Machine-learning estimates, not calculations

1. zinc-blende GaSb [#216], diffusion of interstitial Si, q=-2: ML-predicted HSE06 hybrid DFT migration barrier 0.93 eV
2. Si2N2O [Cmc21], Bi migration by the interstitial mechanism, orthorhombic, charge +1: surrogate HSE06 hybrid DFT migration barrier 0.86 eV
3. zinc-blende CdTe [#216], diffusion of interstitial Si, q=-2: ML-r2SCAN meta-GGA migration barrier 0.84 eV
4. garnet Y$_3$Al$_5$O$_{12}$ [#230], diffusion of interstitial Ga, q=+3: ML-estimated HSE06 hybrid DFT migration barrier 0.9 eV